Crystal & Method & Remark & Work of separation W$_{sep}$ without relaxation [J/m²] \\
\hline
largely disordered CaMo/a-ZrO$_{2}$ stack & ML-r2SCAN & a learned potential made the glass & 3.8 \\
crystalline Ru$_{3}$Zr/a-Al$_{2}$O$_{3}$ stack & ML-r2SCAN & a learned potential made the glass & 3.0 \\
largely disordered Sc3Ni on amorphous Al2O3 with 4.5 O/nm² between them & ML-r2SCAN & a learned potential made the glass & 3.6 \\
NbGa/a-Al$_{2}$O$_{3}$ stack & ML-r2SCAN & a learned potential made the glass & 1.0 \\
Nb$_{3}$Ag/a-ZrO$_{2}$ stack & ML-r2SCAN & a learned potential made the glass & 1.8 \\
largely disordered CdPt/a-HfO$_{2}$ stack, with 2 interfacial O atoms per nm² & ML-r2SCAN & a learned potential made the glass & 2.6 \\
crystalline Pt$_{3}$ScN$_{4}$/a-Al$_{2}$O$_{3}$ stack & ML-r2SCAN & a learned potential made the glass & 1.7 \\
CoNi/a-ZrO$_{2}$ stack, with 7 interfacial O atoms per nm² & ML-r2SCAN & a learned potential made the glass & 2.7 \\